# Properties predicted by machine learning for real and hypothetical materials

[ML-r2SCAN+rVV10] Ni(001)/W₂B(101) interface (remark: this method failed a lab check): work of separation = 5.2 J/m²
[ML-r2SCAN meta-GGA] orthorhombic BaSc₂TeSe₂S (space group Cmcm): energy of formation = -2.0 eV/atom
[ML-r2SCAN+U and HSE06] triclinic Fe₂PaTiO₆ (space group P1): static permittivity = 22
[ML-r2SCAN+rVV10 with HSE06 band edges] P4/mmm NbIr(101) on Fm-3m Cs2PbCl6(111) (remark: this method failed a lab check): electron barrier = -0.3 eV
[ML-r2SCAN meta-GGA] tetragonal Er₂ZrAlN (space group P4/mmm): shear modulus = 79 GPa
[ML-r2SCAN meta-GGA] trigonal Ti₃TaC₂P₂ (space group P3m1): shear modulus = 141 GPa
[ML-r2SCAN+rVV10] Zn3Sb2O8 (space group C2/c): bulk modulus = 132 GPa
[ML-HSE06 + spin-orbit coupling] Ga₀.₁₂₅In₀.₈₇₅As/In₀.₅₆₂₅Al₀.₁₂₅Ga₀.₃₁₂₅As, strained to GaSb (001) (remark: this method failed a lab check): hole barrier from the first layer into the second = 0.0 eV
[ML-r2SCAN+rVV10 with HSE06 band edges] wurtzite-stannite Cu₂CdSiSe₄(010) on a SiO₂(100) (P4₁2₁2) substrate: valence offset (film less substrate) = 3.3 eV
[ML-PBEsol+U] rhombohedral nickel(II) titanate (space group R3̄): static permittivity = 20
[ML-r2SCAN with HSE06 band edges] tetragonal Zr₃TiO₈ (space group I4̄2m), Sc_Zr (remark: further charges may be stable): transition level above valence band (0/-1) = 0.8 eV
[ML-r2SCAN+rVV10] C2 BaTi2O5(001) on P42/mmc PtS(100) (remark: this method failed a lab check): work of separation = 1.0 J/m²